Estimates, from a fitted model

For each compound: ML-estimated energy of formation [eV/atom]; ML-estimated thermal conductivity [W/(cm K)]; ML-estimated volume per atom V₀ [Å³ per atom]; ML-estimated T_m [K]
La3Ti11: 0.02 0.0500 21.4 1500
Dy₂Ge₂S₇ (Fd-3m, #227): -1.31 0.0128 22.3 1300
ErAsO₄: -2.72 0.092 12.83 1900
Cu₅₁Ir₁₄: 0.04 0.462 12.38 1300
Rb₂SrAs₂O₇: -2.15 0.0144 17.16 1300
DyO₂: -3.36 0.052 12.64 2500
Ru₁₂O₂₉: -0.98 0.110 10.66 1400
Sn₂N₃H (Cmc2₁, #36): -0.02 0.181 13.07 1300
KCu₅: 0.06 0.77 16.05 1000
Pb₂.₇Ti₀.₃O₄: -1.38 0.0096 17.48 1100
Cd₂TiGa: -0.22 0.432 18.28 1200
Sc5Pd2: -0.60 0.0201 21.1 1400
Y₂Sn₂Te₇: -0.84 0.0076 32.4 1200
Ga₂CuS₄: -0.78 0.0314 19.81 1200
Eu₃W₂Cl₁₈: -1.68 0.0091 27.2 610
SrRh: -0.22 0.307 25.7 1200